According to ML-HSE06 + SOC, the InxGa1−xN (x = 0.3125)/AlxGa1−xN (x = 0.125) interface, pseudomorphic on AlN(10−10) (remark: this method failed a lab check) has a conduction band offset (Al0.125Ga0.875N relative to In0.3125Ga0.6875N) of 1.0 eV.
According to ML-r2SCAN+rVV10 with HSE06 band edges, monolayer GaSe on Ga(010) (remark: this method failed a lab check) has an n-type barrier height of 1.0 eV.